Crystal; Functional; Remark; Result
amorphous Al56Mg32Ti6Si6 oxide; ML-r²SCAN; a learned potential made the glass; predicted E_g including tail states 3.44 eV
amorphous lanthanum silicon oxynitride (La0.54Si0.46O1.216N0.343); ML-r²SCAN; a learned potential made the glass; predicted E_g including tail states 3.36 eV
a-Si0.66La0.25Al0.09O1.83; ML-r²SCAN; a learned potential made the glass; predicted E_g including tail states 4.49 eV
a-Si0.72La0.17Ta0.11O1.97; ML-r²SCAN; a learned potential made the glass; predicted E_g including tail states 4.25 eV
a-La0.77Si0.23O1.61; ML-r²SCAN; a learned potential made the glass; predicted E_g including tail states 4.12 eV
amorphous Te19Sb6S75; ML-HSE06; a learned potential made the glass; predicted gap without tail states 1.97 eV
amorphous silicon scandium strontium oxynitride (Si0.6Sc0.29Sr0.11O1.449N0.198); ML-r²SCAN; a learned potential made the glass; predicted E_g including tail states 3.65 eV
a-Se0.55Sb0.45; ML-r²SCAN+D3; a learned potential made the glass; predicted gap without tail states 1.34 eV
amorphous Sr51La32Ta17 oxide; ML-r²SCAN; a learned potential made the glass; predicted E_g including tail states 3.59 eV
a-As0.66Se0.3Si0.04; ML-HSE06; a learned potential made the glass; predicted gap without tail states 1.87 eV
amorphous Mg58Si42 oxide; ML-HSE06; a learned potential made the glass; predicted E_g including tail states 5.28 eV
amorphous As19Sb18Ge6S57; ML-r²SCAN+D3; a learned potential made the glass; predicted gap without tail states 2.00 eV
a-Se0.47Sb0.21Te0.18As0.1Ga0.04; ML-HSE06; a learned potential made the glass; predicted gap without tail states 1.63 eV
a-Ge0.33Se0.24Te0.22Si0.13Sb0.08; ML-r²SCAN+D3; a learned potential made the glass; predicted gap without tail states 1.22 eV
a-S0.81Ga0.12As0.07; ML-r²SCAN+D3; a learned potential made the glass; predicted gap without tail states 1.77 eV
a-Te0.28Se0.26Si0.25Sb0.21; ML-HSE06; a learned potential made the glass; predicted gap without tail states 1.81 eV